Estimated by a model fitted to DFT

Q: What does ML-r²SCAN give for vacancy-assisted diffusion of substitutional Mn on Ga sites in wurtzite gallium nitride (q=-2)?
A: The migration barrier is 2.35 eV.

Q: What does surrogate HSE06 give for the N_O–Cl_O center in sinoite (disilicon dinitride oxide)?
A: The pair binding energy for Fermi energy at mid-gap (> 0 is attractive) is 0.66 eV.

Task: estimate the estimated HSE06 result for the Li_i–Sn_Mo center in 2H-molybdenum disulfide (P63/mmc).
Answer: pair binding energy for (Sn_Mo–Li_i) (q = 0) from Sn_Mo (q = -1) + Li_i (q = +1) (> 0 is attractive) 0.49 eV

Q: What does ML-estimated HSE06 give for the Mn_i–Cu_i center in silicon-I (remark: shallow levels aren't counted)?
A: The transition level ε(2+/1+) measured from the VBM is 0.52 eV.

Q: What does estimated HSE06 give for P on Zr's site next to Si on Zr's site in HfZrO4 (Pc) (an ordered alloy) (remark: shallow levels aren't counted)?
A: The transition level ε(3+/2+) measured from the VBM is 0.42 eV.

Q: What does ML-predicted HSE06 give for the Be_Si–As_N center in beta-silicon nitride (remark: shallow levels aren't counted)?
A: The transition level ε(2+/1+) measured from the VBM is 1.13 eV.

Task: estimate the estimated HSE06 result for the Ga_B–F_N center in hexagonal boron nitride.
Answer: pair binding energy for Fermi energy at the conduction band edge (> 0 is attractive) 2.6 eV

Q: What does estimated HSE06 give for the Lu_Al–Li_Al center in α-alumina (remark: shallow levels aren't counted)?
A: The transition level ε(2+/1+) measured from the VBM is 0.28 eV.